LaPt gate electrode on amorphous Al2O3 | ML-r²SCAN (remark: a learned potential made the glass) | work of separation with slabs frozen at the interface geometry 2.3 J/m²